Surrogate-model predictions

hexagonal GaN(11-20)/CaHCl(001)
functional: ML-estimated r2SCAN+rVV10
work of separation: 0.92 J/m²

Li(110)/Au(111)
functional: ML-estimated r2SCAN+rVV10
work of separation: 2.36 J/m²

PtCoO<sub>2</sub>(0001)/GaSe(0001) [P6<sub>3</sub>/mmc]
functional: ML-estimated r2SCAN+rVV10
remark: this method failed a lab check: work of separation
work of separation: 2.07 J/m²

NbSi<sub>2</sub>(0001)/NbAs<sub>2</sub>(001)
functional: ML-estimated r2SCAN+rVV10
work of separation: 3.23 J/m²

F-43m GaAs(110) on I4/mmm Bi2O2Te(103)
functional: ML-estimated r2SCAN+rVV10
work of separation: 0.66 J/m²

ZrN(100)/K<sub>2</sub>SnCl<sub>6</sub>(100)
functional: ML-estimated r2SCAN+rVV10
remark: this method failed a lab check: work of separation
work of separation: 0.44 J/m²

Fd-3m LaRh2(111) on Fm-3m Pd(100)
functional: ML-estimated r2SCAN+rVV10
work of separation: 3.48 J/m²

Pd<sub>7</sub>Se<sub>2</sub>(10-1)/Ti(0001)
functional: ML-estimated r2SCAN+rVV10
work of separation: 4.61 J/m²